Machine-learning estimates, not calculations

## B2 ThTe(100)/tetragonal CsAgO(110) interface
ML-r2SCAN+rVV10 results
remark: this method failed a lab check: work of separation
work per unit area to separate the interface into two free surfaces: 2.85 J m-2

## orthorhombic Nb2C(011)/orthorhombic Sr3Sn2O7(100) interface
ML-r2SCAN+rVV10 results
remark: this method failed a lab check: work of separation
work per unit area to separate the interface into two free surfaces: 1.52 J m-2

## TiSi2(010) [Fddd]/α-Ta(110) interface
ML-r2SCAN+rVV10 results
work per unit area to separate the interface into two free surfaces: 4.12 J m-2

## cubic Laves phase MgCu2(100)/orthorhombic ScAlO3(100) interface
ML-r2SCAN+rVV10 results
remark: this method failed a lab check: work of separation
work per unit area to separate the interface into two free surfaces: 1.58 J m-2

## body-centered cubic Na(100)/hexagonal LaGa2(10-12) interface
ML-r2SCAN+rVV10 results
work per unit area to separate the interface into two free surfaces: 1.2 J m-2

## Pbcn Mo2C(111) on Fm-3m Co(111)
ML-r2SCAN+rVV10 results
work per unit area to separate the interface into two free surfaces: 3.77 J m-2

## P42/mnm TaO2(100) on Fm-3m PbS(111)
ML-r2SCAN+rVV10 results
remark: this method failed a lab check: work of separation
work per unit area to separate the interface into two free surfaces: 0.4 J m-2

## orthorhombic Pd3S(001)/rhombohedral ZnPdF6(01-12) interface
ML-r2SCAN+rVV10 results
remark: this method failed a lab check: work of separation
work per unit area to separate the interface into two free surfaces: 1.58 J m-2

## α-Ta(110)/face-centered cubic Pt(100) interface
ML-r2SCAN+rVV10 results
work per unit area to separate the interface into two free surfaces: 6.88 J m-2

## hexagonal MoC(10-10)/cubic Ni3Ge(110) interface
ML-r2SCAN+rVV10 results
work per unit area to separate the interface into two free surfaces: 4.77 J m-2

## Fm-3m Ag(110) on P-62m TaN(10-10)
ML-r2SCAN+rVV10 results
work per unit area to separate the interface into two free surfaces: 2.52 J m-2

## cubic ZrIr3(111)/hexagonal Zn(0001) interface
ML-r2SCAN+rVV10 results
work per unit area to separate the interface into two free surfaces: 3.09 J m-2

## D8m V5Si3(101)/hexagonal Ti2AlC(0001) interface
ML-r2SCAN+rVV10 results
work per unit area to separate the interface into two free surfaces: 4.33 J m-2

## α-Co2Si(001)/trigonal GaAsO4(01-12) interface
ML-r2SCAN+rVV10 results
remark: this method failed a lab check: work of separation
work per unit area to separate the interface into two free surfaces: 1.38 J m-2

## face-centered cubic Pb(110)/orthorhombic BaZnF4(010) interface
ML-r2SCAN+rVV10 results
remark: this method failed a lab check: work of separation
work per unit area to separate the interface into two free surfaces: 0.27 J m-2

## CsCl-type YAg(111)/low-BaSi2O5(100) interface
ML-r2SCAN+rVV10 results
remark: this method failed a lab check: work of separation
work per unit area to separate the interface into two free surfaces: 1.1 J m-2